Machine-learning estimates, not calculations

monoclinic zirconium oxide, P substitutional on Zr neighboring Co at an interstitial site (P_Zr–Co_i) | ML-predicted HSE06 hybrid DFT (remark: shallow levels aren't counted) | transition level above valence band (+2/+1): 3.67 eV
monoclinic hafnium dioxide, Hf-vacancy-assisted migration of Hf-site As, 3- charge state | surrogate r2SCAN meta-GGA | migration barrier: 4.06 eV
diamond cubic elemental silicon [Fd-3m, #227], F at an interstitial site neighboring vanadium at an interstitial site | estimated HSE06 hybrid DFT (remark: shallow levels aren't counted) | transition level above valence band (+1/0): 0.67 eV
theta-aluminium oxide, Na substitutional on Al neighboring N at an interstitial site (Na_Al–N_i) | ML-HSE06 hybrid DFT | binding energy (positive if they attract) (Na_Al(0) + N_i(+2) → Na_Al–N_i(+2)): 1.46 eV
4H-carborundum, C-vacancy-assisted migration of C-site N, neutral charge state | estimated r2SCAN meta-GGA | migration barrier: 3.77 eV
wurtzite gallium mononitride, La substitutional on Ga neighboring a W substitutional on Ga (La_Ga–W_Ga) | ML-estimated HSE06 hybrid DFT (remark: shallow levels aren't counted) | transition level above valence band (+1/0): 2.89 eV